Surrogate-model predictions

crystal & symmetry & system & method & remark & result \\
\hline
anatase titanium dioxide & - & I$_{\mathrm{O}}$-Fe$_{\mathrm{Ti}}$ associate & ML-HSE06 & shallow levels aren't counted & transition level ε(6+/5+) measured from the VBM 0.63 eV \\
zinc-blende gallium arsenide & F-43m, no. 216 & V$_{\mathrm{As}}$-Ca$_{\mathrm{Ga}}$ associate & ML-HSE06 & - & association energy (positive means attraction) for n-type limit, E$_{F}$ = E$_{c}$ 0.61 eV \\
cubic Sc2O3 & Ia-3 & Cd on Sc's site next to Zr on Sc's site & estimated HSE06 & shallow levels aren't counted & transition level ε(0/2−) measured down from the CBM 0.28 eV \\
alpha-quartz silica & - & N$_{\mathrm{i}}$-F$_{\mathrm{O}}$ associate & estimated HSE06 & shallow levels aren't counted & transition level ε(0/2−) measured down from the CBM 0.64 eV \\